## MgCaS2 [P3m1, trigonal]
ML-r2SCAN and r2SCAN+rVV10 results
clamped-ion dielectric permittivity ε(∞): 4.08

## RuLaF6 [Fm-3m, cubic], Ru-site vacancy
ML-DD-RSH-CAM results
remark: further charges may be stable
(0/1-) defect level above the top of the valence band: 3.34 eV

## Ru3Ba2B5 [C2, monoclinic]
ML-r²SCAN results
shear modulus μ: 49 GPa

## a-Al0.59Hf0.36Ta0.05Ox
ML-r2SCAN+rVV10 results
remark: a learned potential made the glass
E-modulus: 153 GPa